| Formula | Space group | Functional | Young's modulus [GPa] |
|---|---|---|---|
| Sr3Zn2Ge3 | Cmcm | ML-r2SCAN meta-GGA | 88 |